a-Al0.49Na0.32P0.15Ba0.04O1.31
functional: ML-r²SCAN+rVV10
remark: a learned potential made the glass
mass density: 2.77 g/cm3

a-B0.51Ge0.49O1.745
functional: ML-r²SCAN+rVV10
remark: a learned potential made the glass
mass density: 2.84 g/cm3

a-Si0.62Ta0.22Bi0.16O2.03
functional: ML-r²SCAN+rVV10
remark: a learned potential made the glass
mass density: 4.47 g/cm3

a-Si0.37Pb0.35Ta0.21Zr0.07O1.755
functional: ML-r²SCAN+rVV10
remark: a learned potential made the glass
mass density: 5.98 g/cm3